Learned estimates of DFT results for real and hypothetical materials:

[ML-DFT-r2SCAN] B3FIr6 (#116): states at the Fermi level = 0.517 per eV per atom
[ML-DFT-r2SCAN] Al2Ba3Zn2 (#12): states at the Fermi level = 0.72 per eV per atom
[ML-DFT-r2SCAN] AuCuSr (#63): states at the Fermi level = 0.385 per eV per atom
[ML-DFT-r2SCAN] Ag3AlCa15GaNi3 (#44): states at the Fermi level = 0.624 per eV per atom
[ML-DFT-r2SCAN] Fe9Ni9SnTe3 (#139): states at the Fermi level = 0.588 per eV per atom
[ML-DFT-r2SCAN] AsCo2Mg (#225): states at the Fermi level = 0.239 per eV per atom
[ML-DFT-r2SCAN] C2Ca4P (#63): states at the Fermi level = 0.289 per eV per atom
[ML-DFT-r2SCAN] Ag2InMg3 (#12): states at the Fermi level = 0.288 per eV per atom
[ML-DFT-r2SCAN] Nb2Pt5AlHf2 (P4/mbm): states at the Fermi level = 0.505 per eV per atom
[ML-DFT-r2SCAN] Au2Fe2La (#139): states at the Fermi level = 0.650 per eV per atom
[ML-DFT-r2SCAN] Al3BNb5 (#193): states at the Fermi level = 0.367 per eV per atom
[ML-DFT-r2SCAN] P7Pt9Ti5 (#38): states at the Fermi level = 0.435 per eV per atom
[ML-DFT-r2SCAN] CoFe5Zn4 (#123): states at the Fermi level = 0.448 per eV per atom
[ML-DFT-r2SCAN] CoHfScZr (#14): states at the Fermi level = 0.93 per eV per atom
[ML-DFT-r2SCAN] Ir6NiRh5 (#71): states at the Fermi level = 1.15 per eV per atom
[ML-r2SCAN+rVV10] Te5Ti2Y2 (#160): states at the Fermi level = 0.243 per eV per atom
[ML-DFT-r2SCAN] Mg3AuIn3 (C2/m): states at the Fermi level = 0.347 per eV per atom
[ML-DFT-r2SCAN] Ce3Pt5Ru (#74): states at the Fermi level = 1.07 per eV per atom
[ML-DFT-r2SCAN] Ba4Ge4Rh12Au (C2/m): states at the Fermi level = 0.632 per eV per atom
[ML-DFT-r2SCAN] Cr5Rh6W (#10): states at the Fermi level = 0.81 per eV per atom
[ML-DFT-r2SCAN] GaLaTa (#129): states at the Fermi level = 0.516 per eV per atom
[ML-DFT-r2SCAN] AlMo4Nb5 (#123): states at the Fermi level = 0.512 per eV per atom
[ML-DFT-r2SCAN] Ta3CuTe3Pd9Rh4 (Pmma): states at the Fermi level = 0.446 per eV per atom
[ML-DFT-r2SCAN] ScPdSb (P63mc): states at the Fermi level = 0.111 per eV per atom